Machine-learning estimates, not calculations

| Compound | Space group | System | Method | Binding energy (positive if they attract) (Cd_Hf(-2) + N_i(+1) → Cd_Hf–N_i(-1)) [eV] |
|---|---|---|---|---|
| HfO2 | Pca21 | Cd_Hf-N_i complex | ML-HSE06 | 0.88 |